ML estimates.

[ML-DFT (r2SCAN)] ScNbRhIr (F-43m): ΔHf = -0.66 eV atom⁻¹
[ML-r²SCAN+rVV10] P6/mmm SrAg5(10-10) on F-43m ZnS(111)B, fit 3 (remark: this method failed a lab check): interface separation energy = 1.43 J m⁻²